Surrogate-model predictions (not simulated directly)

ML-r²SCAN predicts that the (110) face of tetragonal Hf2GeN4 [#133] (from the bulk band edges) has an ionization energy of 4.71 eV.
ML-r2SCAN+U gives the (001) face of orthorhombic BaNi3Sb2O8(OH)2 [#71] (from the bulk band edges) an ionization energy of 5.20 eV.
ML-HSE06 gives the (001) face of monoclinic C7H3RbN2O6 [#14] (from the bulk band edges) an ionization energy of 6.93 eV.
ML-HSE06 predicts that the (0001) face of hexagonal InTa7O19 [#188] (from the bulk band edges) has an ionization energy of 9.57 eV.